These calculated values have been blurred a little, so none is exact

When substitutional As on the C site and As on the C sublattice side by side in C (Fd-3m) is calculated with approximate HSE06, the stabilization energy of the pair in As_C(+1) + As_C(+1) → As_C–As_C(+2) is -3.33 eV.
When the nearest-neighbour configuration of a single N atom replacing O and one Cu atom in an interstitial position in monoclinic HfO2 (P21/c) is calculated with approximate HSE06, the position of the +2/+1 level above the VBM is 1.41 eV.